Estimated by a model fitted to DFT

According to estimated HSE, the Na<sub>Ga</sub>-Be<sub>i</sub> associate in wurtzite GaN in P6<sub>3</sub>mc has a complex binding energy for Na<sub>Ga</sub>′ + Be<sub>i</sub><sup>••</sup> → (Na<sub>Ga</sub>-Be<sub>i</sub>)<sup>•</sup> (energy released on pairing) of 2.38 eV.

According to ML-estimated HSE, O on N's site next to Zr on Al's site in wurtzite AlN in P63mc has a complex binding energy for O<sub>N</sub><sup>•</sup> + Zr<sub>Al</sub><sup>•</sup> → (O<sub>N</sub>-Zr<sub>Al</sub>)<sup>••</sup> (energy released on pairing) of -0.6 eV.

At the surrogate HSE level, Be on La's site next to Na on La's site in hexagonal La2O3 in P-3m1 shows a complex binding energy for Be<sub>La</sub><sup>•</sup> + Na<sub>La</sub><sup>×</sup> → (Be<sub>La</sub>-Na<sub>La</sub>)<sup>•</sup> (energy released on pairing) of 1.02 eV.

According to ML-HSE, Be on Zn's site next to Zr on In's site in InGaZnO4 in P2/m (an ordered alloy) has a complex binding energy for neutral defects (energy released on pairing) of 0.08 eV.

At the ML-predicted HSE level, the W<sub>Zr</sub>-Li<sub>i</sub> associate in HfO<sub>4</sub>Zr in Pc (modeled as an ordered alloy) shows a complex binding energy for Fermi level in the middle of the gap (energy released on pairing) of 0.02 eV.

At the ML-estimated HSE level, the As<sub>Si</sub>-Na<sub>Si</sub> associate in beta-N<sub>4</sub>Si<sub>3</sub> shows a complex binding energy for As<sub>Si</sub><sup>•</sup> + Na<sub>Si</sub>′′′ → (As<sub>Si</sub>-Na<sub>Si</sub>)′′ (energy released on pairing) of 2.02 eV.

According to ML-HSE, the F<sub>O</sub>-La<sub>Hf</sub> associate in monoclinic HfO<sub>2</sub> in P2<sub>1</sub>/c has a complex binding energy for Fermi level in the middle of the gap (energy released on pairing) of 0.56 eV.

At the ML-HSE level, the As<sub>C</sub>-Fe<sub>i</sub> associate in C in Fd-3m shows a complex binding energy for As<sub>C</sub><sup>×</sup> + Fe<sub>i</sub>′ → (As<sub>C</sub>-Fe<sub>i</sub>)′ (energy released on pairing) of 2.84 eV.

According to ML-estimated HSE, the Al<sub>Ga</sub>-Cu<sub>In</sub> associate in CuAu-I ordered As<sub>2</sub>GaIn in P-4m2 (modeled as an ordered alloy) has a complex binding energy for Al<sub>Ga</sub><sup>×</sup> + Cu<sub>In</sub>′′ → (Al<sub>Ga</sub>-Cu<sub>In</sub>)′′ (energy released on pairing) of -0.03 eV.

According to ML-predicted HSE, the Al<sub>Si</sub>-Be<sub>Si</sub> associate in 3C-CSi in F-43m has a complex binding energy for Al<sub>Si</sub>′ + Be<sub>Si</sub>′′ → (Al<sub>Si</sub>-Be<sub>Si</sub>)′′′ (energy released on pairing) of -1.03 eV.

According to ML-estimated HSE, Na on Zn's site next to interstitial Co in wurtzite ZnO in P63mc has a complex binding energy for neutral defects (energy released on pairing) of 3.3 eV.

According to estimated HSE, the C<sub>O</sub>-P<sub>Zr</sub> associate in m-O<sub>2</sub>Zr has a complex binding energy for Fermi level at the conduction band minimum (energy released on pairing) of 0.14 eV.